To the reader: each result here is what a machine-learned model estimates the named functional would give, not a calculation or measurement. Some random noise has been added.

In the ML-estimated DFT-HSE06 description of a pair made of Br at a substitutional site and Te at a substitutional site in diamond-cubic Ge (Fd-3m), the binding energy of the complex (positive if bound) for neutral defects is about 2.3 eV.
Q: What is the ML-estimated DFT-r2SCAN bulk-to-interface transfer energy (dopant energy at the best interface site minus that in the semiconductor) for a single Ni interstitial located at the Ge (110)/Sr5Ge3 boundary (remark: an idealized interface)? A: about -0.9 eV.
The value we adopt for the ML-estimated DFT-HSE06 binding energy E_b (neutral pair from neutral constituents, energy released on pairing) of a complex of a vacancy on the oxygen sublattice and arsenic replacing oxygen in tetragonal stannous oxide is 1.48 eV.
Note on an interface between a-La0.8Si0.2O1.6 and Si (001) containing Ti at an interstitial site (remark: an idealized interface; a learned potential made the glass): best-site segregation energy with ML-estimated DFT-r2SCAN is 0.2 eV.
The complex binding energy for neutral pair from neutral constituents (positive = bound) that ML-estimated DFT-HSE06 assigns to Fe on Si's site next to interstitial Au in zinc-blende SiGe (F-43m, an ordered alloy) is about 2.4 eV.
For the dopant segregation energy (positive if the dopant prefers the semiconductor interior to every interface site) for an interface between RhSi and Si (110) containing As on the Si sublattice (remark: an idealized interface), the ML-estimated DFT-r2SCAN value is -0.64 eV.
Entry for Be on Ge's site next to interstitial Cr in zinc-blende SiGe (F-43m, an ordered alloy): ML-estimated DFT-HSE06 binding energy of the complex (energy released on pairing) for neutral pair from neutral constituents = 1.86 eV.
ML-estimated DFT-r2SCAN work of separation after relaxation for Pb (111) on scheelite-structured CaMoO4 (112) with 1.2e15 C atoms per square centimetre between them (remark: not checked against measurements): 0.1 J/m2.
ML-estimated DFT-r2SCAN predicts the separation energy per unit area (after relaxation, impurity kept on the side that minimizes the energy) for the W (110)-on-HfO2 (-111) (baddeleyite type) interface carrying H at 10.3 atoms per nm² (remark: not checked against measurements) to be 0.7 J/m2.
For an extra Mo atom between lattice sites at the interface between Gd5Si3 and Ge (111) (remark: an idealized interface), ML-estimated DFT-r2SCAN gives the segregation energy (energy change on moving the dopant from inside the semiconductor to its most stable interface site) as -5.2 eV.
